{"compound": "VCu5AgP4O18", "space_group": "C2/c, monoclinic", "method": "ML-DFT (r2SCAN)", "estimated band gap [eV]": 0.7}
{"compound": "Hf3TiB4N2", "space_group": "P-6m2", "method": "ML-DFT (r2SCAN)", "ω_p [eV]": 3.7}
{"compound": "interface of In0.625Al0.25Ga0.125As0.3125P0.6875 with MgS grown on Al0.25Ga0.75As(001)", "method": "ML-HSE06 + spin-orbit coupling", "remark": "this method failed a lab check", "conduction band lineup (MgS measured from In0.625Al0.25Ga0.125As0.3125P0.6875) [eV]": 0.5}
{"compound": "Tc3Pt/a-HfO2 stack", "method": "ML-DFT (r2SCAN)", "remark": "a learned potential made the glass", "work of separation with slabs frozen at the interface geometry [J/m^2]": 2.4}
{"compound": "C5H7NO", "space_group": "P21/c", "system": "H migration by the vacancy mechanism, charge: 2, path: the easiest", "method": "ML-HSE06 on a learned potential's paths", "barrier height for migration [eV]": 0.6}
{"compound": "Th3Ge3H10S4N2", "space_group": "P-1, triclinic", "method": "ML-r2SCAN+rVV10", "electron effective mass [m_0]": 1.7}
{"compound": "Mn3Pd2O9", "space_group": "P-1, triclinic", "method": "ML-DFT (r2SCAN)", "K_0 [GPa]": 166}
{"compound": "Fe3GaB", "space_group": "C2/m, monoclinic", "system": "(100)-oriented surface", "method": "ML-RPBE", "E_ads(H) from RPBE [eV]": -0.2}